Estimated by a model fitted to DFT

monoclinic HfO$_{2}$ in P2$_{1}$/c, Fe at the Hf position next to C at the O position / estimated hybrid DFT (HSE06) / binding energy E$_{b}$ (neutral pair from neutral constituents, positive means attraction): 4.08 eV